Machine-learning estimates, not calculations

| Formula | Theory | Work of separation W_sep [J m-2] |
|---|---|---|
| cubic LaRh2(100)/γ-Ni(100) | ML-predicted r2SCAN+rVV10 | 3.54 |